Surrogate-model predictions

| Formula | Method | Remark | Ideal work of separation (W<sub>sep</sub>) [J m⁻²] |
|---|---|---|---|
| hexagonal CoSn (20-21)/hexagonal PbI<sub>2</sub> (0001) | ML-predicted r²SCAN+rVV10 | this method failed a lab check: work of separation | 0.28 |
| cubic TbMg (100)/cubic ScPt<sub>3</sub> (110) | ML-predicted r²SCAN+rVV10 | - | 4.47 |
| Pnma LaCrO3(001) on Cmcm Gd3NbO7(100) | ML-predicted r²SCAN+rVV10 | - | 1.68 |
| rhombohedral Bi (01-15)/orthorhombic ScAlO<sub>3</sub> (110) | ML-predicted r²SCAN+rVV10 | this method failed a lab check: work of separation | 0.48 |